amorphous As52Sb23Se25 | ML-r²SCAN+rVV10 (remark: a learned potential made the glass) | Young's modulus 24.9 GPa